Formula & Functional & Remark & Density ρ [g/cc] \\
\hline
amorphous Sb55Si24Ti13Ba8 oxide & ML-r²SCAN+rVV10 & a learned potential made the glass & 4.70 \\
Co$_{0.58}$Si$_{0.27}$Ge$_{0.15}$ glass & ML-DFT (r2SCAN) & a learned potential made the glass & 7.54 \\
W$_{0.4}$Zn$_{0.34}$Si$_{0.15}$Sn$_{0.11}$O$_{x}$ glass & ML-r²SCAN+rVV10 & a learned potential made the glass & 5.50 \\
Zr$_{0.6}$La$_{0.27}$Y$_{0.13}$O$_{x}$ glass & ML-r²SCAN+rVV10 & a learned potential made the glass & 5.67 \\
S$_{0.54}$Se$_{0.46}$ glass & ML-r²SCAN+rVV10 & a learned potential made the glass & 3.05 \\
Se$_{0.55}$S$_{0.33}$Ge$_{0.12}$ glass & ML-r²SCAN+rVV10 & a learned potential made the glass & 3.50 \\
S$_{0.82}$Ge$_{0.11}$Te$_{0.07}$ glass & ML-r²SCAN+rVV10 & a learned potential made the glass & 2.56 \\
amorphous In73Ga27 oxide & ML-r²SCAN+rVV10 & a learned potential made the glass & 6.51 \\
Ti$_{0.82}$Bi$_{0.13}$Ba$_{0.05}$O$_{x}$ glass & ML-r²SCAN+rVV10 & a learned potential made the glass & 4.83 \\
tantalum aluminum oxynitride glass (Ta$_{0.86}$Al$_{0.14}$O$_{0.726}$N$_{1.089}$) & ML-r²SCAN+rVV10 & a learned potential made the glass & 8.59 \\
In$_{0.64}$Bi$_{0.25}$Zr$_{0.07}$Te$_{0.04}$O$_{x}$ glass & ML-r²SCAN+rVV10 & a learned potential made the glass & 7.14 \\
Si$_{0.68}$Bi$_{0.22}$Mg$_{0.1}$O$_{x}$ glass & ML-r²SCAN+rVV10 & a learned potential made the glass & 3.89 \\
amorphous W67P29Y4 & ML-DFT (r2SCAN) & a learned potential made the glass & 14.40 \\
amorphous Sb84Hf9Al7 oxide & ML-r²SCAN+rVV10 & a learned potential made the glass & 5.89 \\
Sn$_{0.49}$La$_{0.31}$Si$_{0.2}$O$_{x}$ glass & ML-r²SCAN+rVV10 & a learned potential made the glass & 5.72 \\
Y$_{0.61}$Zr$_{0.21}$Si$_{0.18}$O$_{x}$ glass & ML-r²SCAN+rVV10 & a learned potential made the glass & 4.83 \\
Te$_{0.89}$Ta$_{0.11}$O$_{x}$ glass & ML-r²SCAN+rVV10 & a learned potential made the glass & 5.83 \\
non-crystalline Co$_{0.62}$B$_{0.21}$Nb$_{0.17}$ & ML-DFT (r2SCAN) & a learned potential made the glass & 8.42 \\
amorphous Ti49W29Si22 oxide & ML-r²SCAN+rVV10 & a learned potential made the glass & 4.16 \\
Se$_{0.73}$Ge$_{0.19}$As$_{0.08}$ glass & ML-r²SCAN+rVV10 & a learned potential made the glass & 4.18 \\
Si$_{0.6}$K$_{0.15}$B$_{0.15}$Na$_{0.1}$O$_{x}$ glass & ML-r²SCAN+rVV10 & a learned potential made the glass & 2.18 \\
B$_{0.59}$Si$_{0.22}$K$_{0.11}$Al$_{0.08}$O$_{x}$ glass & ML-r²SCAN+rVV10 & a learned potential made the glass & 2.05 \\
amorphous Al35P34Si31 oxide & ML-r²SCAN+rVV10 & a learned potential made the glass & 2.42 \\
amorphous Sc45La44Hf11 oxide & ML-r²SCAN+rVV10 & a learned potential made the glass & 5.76 \\